- Au3In/In2AsP (110): ML-r2SCAN with HSE06 band edges (remark: this method failed a lab check) p-type Schottky barrier 0.65 eV